These calculated values have been blurred a little, so none is exact.

For a sulfur-for-oxygen substitution complexed with a zirconium-for-hafnium substitution (S_O–Zr_Hf) in monoclinic HfO₂, the (0/1-) CTL below the CBM expected from approximate HSE is about -0.45 eV.
The approximate HSE prediction for the (1+/0) CTL below the CBM of a hydrogen interstitial (Hᵢ) in cubic BAs is about 0.89 eV.
Question: For a fluorine-for-oxygen substitution complexed with a tantalum-for-hafnium substitution (F_O–Ta_Hf) in monoclinic HfZrO₄ (Pc, an ordered alloy) (remark: F_O–Ta_Hf(-6) may not be converged; some electrons of F_O–Ta_Hf(-6) may be the host's own), what is the (2-/6-) CTL below the CBM in approximate HSE? Answer: about 0.26 eV.
Here the (2+/1+) CTL below the CBM for Hf on Al's site next to Zr on Al's site in wurtzite AlN (P63mc) is given by approximate HSE as 1.8 eV.
Within the approximate HSE approximation, the (1+/0) CTL below the CBM for a gallium-for-indium substitution complexed with a nitrogen-for-oxygen substitution (Ga_In–N_O) in bixbyite In₂O₃ (Ia-3) takes the value about 1.3 eV.
In approximate HSE, the (0/2-) CTL below the CBM associated with a carbon-for-oxygen substitution complexed with an oxygen vacancy (C_O–V_O) in beta-Ga₂O₃ (C2/m) is about 0.52 eV.
Turning to a vacancy of Ti next to interstitial H in tetragonal SrTiO3 (I4/mcm) (remark: sensitive to the host's soft mode; the perfect host can distort, which the reference lacks; the host may rearrange around v_Ti–H_i(+1)), the approximate HSE (1+/3-) CTL below the CBM amounts to about 2.29 eV.
The table lists the approximate HSE (2+/1+) CTL below the CBM for a nitrogen vacancy complexed with a hydrogen interstitial (V_N–Hᵢ) in c-BN (remark: the atom fills the vacancy; v_N–H_i can rearrange into a lower defect) as 2.5 eV.
With the approximate HSE functional, the (0/2-) CTL below the CBM for a barium-for-hafnium substitution complexed with a strontium-for-hafnium substitution (Ba_Hf–Sr_Hf) in monoclinic HfO₂ (remark: the host may rearrange around Ba_Hf–Sr_Hf(0)) works out to about 3.72 eV.
Approximate HSE predicts the (0/1-) CTL below the CBM for a boron-for-silicon substitution complexed with an oxygen vacancy (B_Si–V_O) in sinoite (Si₂N₂O) to be 2.2 eV.
The (1-/2-) CTL below the CBM for a boron-for-carbon substitution complexed with a chlorine-for-carbon substitution (B_C–Cl_C) in 4H-SiC, according to approximate HSE, is 0.02 eV.
The table lists the approximate HSE (2+/1+) CTL below the CBM for Ti on Zr's site next to interstitial O in monoclinic ZrO2 (P21/c) as 3.92 eV.
Here the (1+/0) CTL below the CBM for a tin-for-hafnium substitution complexed with a nitrogen interstitial (Sn_Hf–Nᵢ) in baddeleyite-type HfO₂ is given by approximate HSE as 3.28 eV.
For reference, the approximate HSE (2+/1+) CTL below the CBM for an iron-for-aluminum substitution (Fe_Al) in corundum (Al₂O₃) is about 7.1 eV.
